| crystal | space group | method | intensity reflection coefficient at 550 nm [%] |
|---|---|---|---|
| NTc3Ga5 | Cmcm | ML-DFT (r2SCAN) | 48.7 |